Estimates for ideal, clean interfaces

1. AuSn$_4$ (010) [Ccce]/PbS (100) [Fm$\bar{3}$m]: surrogate r2SCAN+rVV10 (remark: this method failed a lab check: work of separation) work of separation per unit area 0.48 J/m²
2. Co$_2$FeAl (100) [Fm$\bar{3}$m]/TiS$_2$ (0001) [P$\bar{3}$m1]: surrogate r2SCAN+rVV10 (remark: this method failed a lab check: work of separation) work of separation per unit area 2.31 J/m²